Surrogate-model predictions

ML-predicted r²SCAN+rVV10 run on film of Ti3Al(20-21) [P63/mmc] on HfSiO4(101) [I41/amd] (remark: this method failed a lab check: work of separation) finished: work of interfacial separation = 2.14 J/m2
ML-predicted r²SCAN+rVV10 run on Fm-3m HfC(100) on I4/mmm TaNi2(001) finished: work of interfacial separation = 4.27 J/m2
ML-predicted r²SCAN+rVV10 run on P4/mbm Hf3Si2(100) on Pm-3m LaPd3(111) finished: work of interfacial separation = 3.31 J/m2
ML-predicted r²SCAN+rVV10 run on film of Pm(0001) [P63/mmc] on OsAs2(010) [Pnnm] (remark: this method failed a lab check: work of separation) finished: work of interfacial separation = 3.03 J/m2
ML-predicted r²SCAN+rVV10 run on film of W5Si3(101) [I4/mcm] on Co2Si(001) [Pnma] finished: work of interfacial separation = 4.36 J/m2
ML-predicted r²SCAN+rVV10 run on film of MgB2(0001) [P6/mmm] on GaAs(111)B [F-43m] (remark: this method failed a lab check: work of separation) finished: work of interfacial separation = 1.98 J/m2
ML-predicted r²SCAN+rVV10 run on film of TaP(001) [I41md] on ZnSnAs2(110) [I-42d] (remark: this method failed a lab check: work of separation) finished: work of interfacial separation = 3.13 J/m2
ML-predicted r²SCAN+rVV10 run on film of NbRu(110) [P4/mmm] on Hf2Ge(112) [I4/mcm] finished: work of interfacial separation = 3.98 J/m2
ML-predicted r²SCAN+rVV10 run on film of BaZrN2(001) [P4/nmm] on InBr(010) [Cmcm] finished: work of interfacial separation = 0.49 J/m2
ML-predicted r²SCAN+rVV10 run on film of Ni3Sn4(100) [C2/m] on Ta3N5(001) [Cmcm] (remark: this method failed a lab check: work of separation) finished: work of interfacial separation = 2.22 J/m2
ML-predicted r²SCAN+rVV10 run on film of BiI3(0001) [R-3] on GaSe(0001) [P63/mmc] finished: work of interfacial separation = 0.2 J/m2
ML-predicted r²SCAN+rVV10 run on film of Au(100) [Fm-3m] on Cu3Al(001) [Pmmn] finished: work of interfacial separation = 2.72 J/m2